Estimated by a model fitted to DFT

ML-estimated r2SCAN+rVV10 predicts that Cmc21 WP2(021) on P63mc GaN(10-10) (remark: this method failed a lab check: work of separation) has a work of separation W$_{sep}$ of 1.82 J/m².

ML-estimated r2SCAN+rVV10 gives TmMg(110) covered by Mo$_{2}$N(100) a work of separation W$_{sep}$ of 3.04 J/m².

ML-estimated r2SCAN+rVV10 gives ThNi$_{2}$(10$\bar{1}$0) covered by Cr$_{5}$B$_{3}$(112) a work of separation W$_{sep}$ of 5.19 J/m².

ML-estimated r2SCAN+rVV10 predicts that I4/mmm Pt2Si(100) on Pnma YCuS2(100) (remark: this method failed a lab check: work of separation) has a work of separation W$_{sep}$ of 1.48 J/m².

ML-estimated r2SCAN+rVV10 gives trigonal La$_{2}$O$_{3}$(0001) covered by MoGe$_{2}$(100) (remark: this method failed a lab check: work of separation) a work of separation W$_{sep}$ of 0.98 J/m².

ML-estimated r2SCAN+rVV10 gives TiSi$_{2}$(010) [Cmcm] covered by CuAu$_{3}$(100) a work of separation W$_{sep}$ of 3.12 J/m².

ML-estimated r2SCAN+rVV10 predicts that CoSn$_{2}$(101) covered by Hf$_{2}$Ge(101) has a work of separation W$_{sep}$ of 2.88 J/m².

ML-estimated r2SCAN+rVV10 gives P-3m1 PtSe2(0001) on P63/mmc V2AlC(0001) a work of separation W$_{sep}$ of 2.57 J/m².

ML-estimated r2SCAN+rVV10 predicts that Fd-3m LaNi2(110) on P63mc GaN(10-10) (remark: this method failed a lab check: work of separation) has a work of separation W$_{sep}$ of 2.33 J/m².

ML-estimated r2SCAN+rVV10 predicts that K$_{2}$PtS$_{2}$(001) covered by Fe(110) (remark: this method failed a lab check: work of separation) has a work of separation W$_{sep}$ of 0.51 J/m².

ML-estimated r2SCAN+rVV10 gives Fm-3m TiC(100) on P-62m CaAgAs(10-10) (remark: this method failed a lab check: work of separation) a work of separation W$_{sep}$ of 1.44 J/m².

ML-estimated r2SCAN+rVV10 predicts that ScTaO$_{4}$(110) covered by YF$_{3}$(010) has a work of separation W$_{sep}$ of 1.07 J/m².

ML-estimated r2SCAN+rVV10 gives TiO(20$\bar{1}$) covered by Ti(10$\bar{1}$1) a work of separation W$_{sep}$ of 3.45 J/m².

ML-estimated r2SCAN+rVV10 gives CuZn(110) on ZnF2(110) (rutile structure) (remark: this method failed a lab check: a work of adhesion's change between two substrates) a work of separation W$_{sep}$ of 0.6 J/m².

ML-estimated r2SCAN+rVV10 gives P213 RhSi(100) on I-4 ZnGa2S4(100) (remark: this method failed a lab check: work of separation) a work of separation W$_{sep}$ of 0.7 J/m².

ML-estimated r2SCAN+rVV10 predicts that Mg(0001) on TiAl-ended Ti3AlC(111) (antiperovskite structure) (remark: this method has passed no lab check, and failed one on pairs that react) has a work of separation W$_{sep}$ of 2.21 J/m².

ML-estimated r2SCAN+rVV10 gives Mg$_{2}$Sn(110) covered by NbC(100) (remark: this method failed a lab check: work of separation) a work of separation W$_{sep}$ of 1.06 J/m².

ML-estimated r2SCAN+rVV10 gives BaS(100) covered by LaCuOS(001) a work of separation W$_{sep}$ of 0.97 J/m².

ML-estimated r2SCAN+rVV10 predicts that 6H SiC(0001)A covered by cubic ZrO$_{2}$(111) has a work of separation W$_{sep}$ of 3.32 J/m².

ML-estimated r2SCAN+rVV10 predicts that CuAu$_{3}$(110) covered by Mo(110) has a work of separation W$_{sep}$ of 3.63 J/m².

ML-estimated r2SCAN+rVV10 gives ZnSe(110) covered by NiAs(10$\bar{1}$0) (remark: this method failed a lab check: work of separation) a work of separation W$_{sep}$ of 0.39 J/m².

ML-estimated r2SCAN+rVV10 gives PtGe$_{2}$(010) covered by MgPd(111) a work of separation W$_{sep}$ of 2.46 J/m².

ML-estimated r2SCAN+rVV10 predicts that BiTaO$_{4}$(010) covered by Ru$_{4}$Si$_{3}$(010) (remark: this method failed a lab check: work of separation) has a work of separation W$_{sep}$ of 0.62 J/m².

ML-estimated r2SCAN+rVV10 gives Ti(0001) on PdSi(111) (remark: this method has passed no lab check, and failed one on pairs that react) a work of separation W$_{sep}$ of 4.06 J/m².